ML estimates for known or invented materials (not simulated directly)

With ML-DFT-r2SCAN, we obtain for the (001) surface plane of Cs₇SbW₂O₁₂ (space group #4) an ionisation energy of 3.9 eV. Calculations on the (112) surface plane of Ba₃VSe₅ (space group #140) with ML-r²SCAN+rVV10 yield an ionisation energy of 3.4 eV. Calculations on the (001) surface of KTl2In3F12 (space group Cm) with ML-DFT-r2SCAN yield an ionisation energy of 6.9 eV. With ML-r²SCAN+rVV10, we obtain for the (201) surface plane of ordered K₀.₆Rb₀.₄MgAgS₂ (space group #4) an ionisation energy of 4.3 eV. Calculations on the (101) surface plane of Ca₃Tl₄SnBr₁₂ (space group #1) with ML-DFT-r2SCAN yield an ionisation energy of 6.2 eV. With ML-DFT-r2SCAN, we obtain for the (011̄5) surface plane of CsMg₄P₃ (space group #166) an ionisation energy of 3.5 eV. With ML-DFT-r2SCAN, we obtain for the (110) surface plane of CsTaTeO₆ (space group #91) an ionisation energy of 5.4 eV. With ML-DFT-r2SCAN, we obtain for the (100) surface of GaPO4 (space group I41) an ionisation energy of 8.3 eV. With ML-DFT-r2SCAN, we obtain for the (100) surface plane of Ag₂PbTiS₄ (space group #40) an ionisation energy of 5.7 eV. Calculations on the (110) surface of BaCuInS3 (space group Pmn21) with ML-r²SCAN+rVV10 yield an ionisation energy of 4.4 eV. Calculations on the (101̄0) surface plane of AuScTe₂ (space group #194) with ML-DFT-r2SCAN yield an ionisation energy of 5.1 eV. With ML-r²SCAN+rVV10, we obtain for the (112̄0) surface plane of Ba₃UO₆ (space group #148) an ionisation energy of 3.8 eV. Calculations on the (112) surface of ThTiO4 (space group P4122) with ML-DFT-r2SCAN yield an ionisation energy of 6.7 eV. Calculations on the (010) surface of Ca2Al4Si5O18 (space group Cccm) with ML-DFT-r2SCAN yield an ionisation energy of 6.4 eV. Calculations on the (012) surface plane of SrYBS₄ (space group #11) with ML-r²SCAN+D4 yield an ionisation energy of 5.5 eV. With ML-DFT-r2SCAN, we obtain for the (112) surface plane of K₂Cu₂ZrTe₄ (space group #132) an ionisation energy of 4.3 eV. Calculations on the (110) surface plane of HfNbAlP₉O₂₇ (space group #102) with ML-DFT-r2SCAN yield an ionisation energy of 5.3 eV. Calculations on the (101) surface of TlLiMgCl4 (space group Imma) with ML-DFT-r2SCAN yield an ionisation energy of 6.5 eV. With ML-DFT-r2SCAN, we obtain for the (112̄0) surface plane of Ba₃La₂O₆ (space group #164) an ionisation energy of 3.6 eV. Calculations on the (001) surface plane of Ca₂OSe (space group #59) with ML-DFT-r2SCAN yield an ionisation energy of 4.6 eV. With ML-DFT-r2SCAN, we obtain for the (0001) surface of HfTi2O6 (space group P-31m) an ionisation energy of 8.3 eV. Calculations on the (120) surface plane of CsK₂CuGe₄ (space group #62) with ML-r²SCAN+rVV10 yield an ionisation energy of 2.3 eV. With ML-DFT-r2SCAN, we obtain for the (112) surface plane of Tm₂O₃ (space group #71) (remark: 4f levels left out) an ionisation energy of 5.6 eV. Calculations on the (100) surface of RuAsTe (space group P21/c) with ML-r²SCAN+rVV10 yield an ionisation energy of 5.2 eV.